formula & space group & case & functional & remark & result \\
\hline
TiO2-ended BaTiO$_3$ (001) with a Pt (001) overlayer & - & - & ML-r²SCAN+rVV10 with HSE06 band edges & - & electron barrier 0.52 eV \\
K2Pd3S4 & Fddd & neutral S vacancy, S-rich & ML-DFT-r2SCAN & - & defect formation energy 2.13 eV \\
P63/mmc Hf2S(0001) on R-3m Ba3As2O8(01-12) & - & - & ML-r²SCAN+rVV10 with HSE06 band edges & this method failed a lab check & electron barrier 1.29 eV \\
indium in gold at 800 K & - & - & ML-DFT-r2SCAN & - & free energy of segregation to grain boundaries -0.24 eV \\
Al$_{0.1875}$Ga$_{0.8125}$As$_{0.4375}$P$_{0.5625}$/Si$_{0.625}$Ge$_{0.375}$ on a (001) Si$_{0.25}$Ge$_{0.75}$ substrate & - & - & ML-HSE06 + spin-orbit coupling & this method failed a lab check & electron barrier from the first layer into the second -0.46 eV \\
triclinic sodium silver iron oxide NaAg$_7$Fe$_8$O$_{16}$ & P1 & - & ML-r²SCANh & - & predicted band gap 2.18 eV \\
tokyoite (Ba$_2$MnV$_2$O$_8$(OH)) & - & (011) facet, from the bulk band edges & ML-r²SCAN+U & - & ionization energy 5.13 eV \\
triclinic barium tantalum silver selenide BaTaAgSe$_4$ & P1 & diffusion of interstitial Ba, ion charge: 1, path: the easiest & ML-r²SCAN+rVV10 on a learned potential's paths & - & migration barrier 0.71 eV \\